Calculated results with some random noise added

With approximate HSE, we obtain for the F–F complex (F_O–F_O) in theta-Al2O3 (space group C2/m, #12) a binding energy of the complex (positive = bound) for F_O^{-} + F_O^{-} ⇌ (F_O–F_O)^{2-} of 0.33 eV.
Calculations on the vacancy–vacancy complex (V_O–V_O) in tetragonal rutile SnO2 with approximate HSE (remark: v_O–v_O(+4) may not be converged) yield a binding energy of the complex (positive = bound) for V_O^{2+} + V_O^{2+} ⇌ (V_O–V_O)^{4+} of -0.96 eV.
With approximate HSE, we obtain for the Al–Sc complex (Al_Ga–Sc_Ga) in GaN a binding energy of the complex (positive = bound) for Fermi level at the valence band maximum of 0.21 eV.
Calculations on the N–H complex (N_P–H_i) in GaP with approximate HSE yield a binding energy of the complex (positive = bound) for N_P^{0} + H_i^{+} ⇌ (N_P–H_i)^{+} of 1.19 eV.